Compound & Space group & Method & Predicted band gap [eV] \\
\hline
Au6W5Pt & Immm & ML-r2SCAN & 0.00 \\